Estimates for ideal, clean interfaces

rutile RuO2(100) on hexagonal VB2(10-12) by ML-predicted r2SCAN+rVV10 -> interfacial work of separation 3.7 J/m^2